ML estimates for real and hypothetical materials:

Compound  Space group  System  Theory  Formation enthalpy [eV]
Y2Os3BeB4  P-4m2  neutral Y vacancy, Y-rich  ML-DFT-r2SCAN  4.84
Gd16O23  P1, triclinic  neutral Gd vacancy (V(Gd)), Gd-rich  ML-DFT-r2SCAN  3.89